Machine-learned estimates follow: all values approximate what the named method would give, and none is a calculation or measurement. Some random noise has been added.

Using ML-predicted r2SCAN, we find that the work of separation after relaxation for an overlayer of Ag(111) on NiGe(111) with hydrogen at 0.55 monolayer coverage at the buried interface (remark: not checked against measurements) is 0.8 J/m².
Going by ML-predicted r2SCAN, the relaxed separation energy per unit area for Au(111) in contact with Ti-terminated TiB$_2$(0001) across an interface containing boron impurities at 3.6e14 cm⁻² (remark: not checked against measurements) should be about 4.09 J/m².
Turning to W(110) bonded to Sc$_2$O$_3$(110) with fluorine impurities at 1.2e15 cm⁻² in between (remark: this method failed a lab check: a work of adhesion's change between two substrates), the ML-predicted r2SCAN+rVV10 relaxed work of adhesion amounts to 1.2 J/m².
Q: What is the ML-predicted r2SCAN relaxed separation work (lower of the values for leaving the impurity on the film or on the substrate) for the Cu$_3$Au(111)/IrO$_2$(110) junction incorporating an amount of sulfur equivalent to 0.60 ML (remark: not checked against measurements)? A: 0.77 J/m².
Turning to TiN(001)/Al-terminated V$_2$AlC(0001) with hydrogen impurities at 1.0e15 cm⁻² between film and substrate (remark: not checked against measurements), the ML-predicted r2SCAN relaxed work of separation amounts to 0.68 J/m².
The ML-predicted r2SCAN+rVV10 interfacial work of separation for Al(001) bonded to MoSi$_2$(001) with 0.83 ML of hydrogen in between (remark: this method has passed no lab check, and failed one on pairs that react) is about 1.1 J/m².
System: the Rh(111)/Ta-terminated tungsten carbide-structured TaN(0001) boundary decorated with boron at a dose of 1.2e15 cm^-2 (remark: not checked against measurements); functional: ML-predicted r2SCAN; work of adhesion (energy per area to part the interface into relaxed surfaces, leaving the impurity where the energy is lower): about 6.02 J/m².
In this work, the relaxed adhesion energy (work per area to split the interface, minimized over which surface keeps the impurity) for the Rh(001)/quartz-structured SiO$_2$(0001) interface after the addition of magnesium at 11.7 atoms per nm² (remark: not checked against measurements) at the ML-predicted r2SCAN level is about 0.0 J/m².
For the relaxed work of separation of the W(110)/Y$_2$SiO$_5$($\bar{1}$11) boundary decorated with aluminum at 0.55 monolayer coverage (remark: not checked against measurements), ML-predicted r2SCAN yields 1.7 J/m².
